Surrogate-model predictions

At the estimated r²SCAN+rVV10 level, tetragonal CdSiAs2(110) with a hexagonal Ti(10-11) overlayer (remark: this method failed a lab check: work of separation) shows a work of separation of 2.9 J/m².
At the estimated r²SCAN+rVV10 level, orthorhombic CaSO4(001) with a bcc Mo(110) overlayer (remark: this method failed a lab check: work of separation) shows a work of separation of 0.6 J/m².
At the estimated r²SCAN+rVV10 level, hexagonal Ti3Se4(10-10) with a cubic LiZn(110) overlayer shows a work of separation of 1.2 J/m².
According to estimated r²SCAN+rVV10, F-43m GaAs(110) on Ibam Ba2ZnAs2(010) has a work of separation of 0.5 J/m².
At the estimated r²SCAN+rVV10 level, hexagonal NbAu2(10-11) with a rhombohedral NiS(02-21) overlayer shows a work of separation of 2.3 J/m².
At the estimated r²SCAN+rVV10 level, cubic Li2S(111) with an orthorhombic AlInN2(100) [wurtzite (11-20)] overlayer shows a work of separation of 0.9 J/m².
According to estimated r²SCAN+rVV10, the interface between Pt3Sn(111) and LiCl(110) (remark: this method failed a lab check: a work of adhesion's change between two substrates) has a work of separation of 0.5 J/m².
According to estimated r²SCAN+rVV10, trigonal Rb2PtC2(11-20) with an orthorhombic Sr2Si(100) overlayer has a work of separation of 0.7 J/m².
According to estimated r²SCAN+rVV10, P4/nmm LaOCl(001) on P41212 TeO2(101) has a work of separation of 0.3 J/m².
At the estimated r²SCAN+rVV10 level, cubic YSe(100) with a hexagonal Ru(0001) overlayer shows a work of separation of 2.2 J/m².
According to estimated r²SCAN+rVV10, rhombohedral Bi2Te2Se(0001) with a fcc Cu(111) overlayer (remark: this method failed a lab check: work of separation) has a work of separation of 1 J/m².
At the estimated r²SCAN+rVV10 level, AgMg(110) on TaN-ended Ta2N(11−21) (ε-Fe2N structure) (remark: this method has passed no lab check, and failed one on pairs that react) shows a work of separation of 2.3 J/m².